About these data: all values are estimated by a machine-learned model of the named method and are neither calculated nor measured. Some random noise has been added.

The ML-estimated HSE06 hybrid DFT functional places the cumulative binding energy for a single BiSn2V defect in diamond-cubic Ge (Fd-3m) (remark: all defects neutral) at about 2.98 eV.
When cobalt at an interstitial site attached to a complex of one vacancy and three Al on adjoining lattice sites in α-germanium (remark: all defects neutral) is treated with ML-estimated HSE06 hybrid DFT, the binding energy of the added interstitial is 2.27 eV.
Density functional theory with ML-estimated HSE06 hybrid DFT puts the complex binding energy (positive means attraction) for neutral defects for Ta in an interstitial position neighboring a substitutional S impurity (Ta_i–S_Ge) in diamond-cubic Ge at 1.8 eV.
System: a vacancy of Ge next to interstitial Pd in zinc-blende SiGe (F-43m, an ordered alloy); functional: ML-estimated HSE06 hybrid DFT; binding energy of the complex (neutral defects, positive means attraction): about 3.2 eV.
When the (Cd(Ge) + Li(Ge)) complex in zinc-blende Si0.5Ge0.5 (an ordered alloy) is treated with ML-estimated HSE06 hybrid DFT, the Eb (> 0 is attractive) for neutral pair from neutral constituents is about 1.9 eV.
Within ML-estimated HSE06 hybrid DFT, the total neutral-cluster binding energy for a vacant site bordered by two C and one S in substitutional positions in diamond-cubic Ge (Fd-3m) comes to 2.33 eV.
The table lists the ML-estimated HSE06 hybrid DFT binding energy (positive if they attract) (between neutral defects) for the Pd_Ge–Hf_i center in Ge as 1.9 eV.
[ML-estimated HSE06 hybrid DFT] The incremental binding energy (separate cluster and interstitial minus the combined complex, all neutral) for a single zinc interstitial attached to a complex of one vacancy and three P on adjoining lattice sites in diamond cubic silicon is about 5.0 eV.
The ML-estimated HSE06 hybrid DFT functional places the complex binding energy for neutral pair from neutral constituents (positive means attraction) for a Ru substitutional neighboring a Zn interstitial in Si-I at about 1.80 eV.
Modelling Co on Si's site next to Fe on Si's site in diamond cubic Si (Fd-3m) with ML-estimated HSE06 hybrid DFT, one finds that the binding energy E_b (positive means attraction) for neutral defects is about 0.7 eV.
Going by ML-estimated HSE06 hybrid DFT, the binding energy E_b for neutral pair from neutral constituents (positive means attraction) for a Sb–O defect pair (Sb_Si–O_Ge) in zincblende SiGe (F4̄3m, ordered alloy) should be 1.2 eV.
